| Crystal | Symmetry | Method | Remark | Result |
|---|---|---|---|---|
| monoclinic SrZnSi2O6 | C2/c, No. 15 | ML-r2SCAN | - | energy separation between the two highest valence bands 0.03 eV |
| TiRh3 on ZnO(000-1) | - | ML-r²SCAN with HSE06 band edges | this method failed a lab check | hole barrier height 2.3 eV |
| Mo4Re6O27 | P-3m1 | ML-r²SCAN+U | - | ferromagnetic stabilization energy relative to the lowest competing magnetic order -20 meV per magnetic atom |
| orthorhombic LaMgInTe3 | Cmcm, No. 63 | ML-HSE06 | - | index of refraction (n) 2.9 |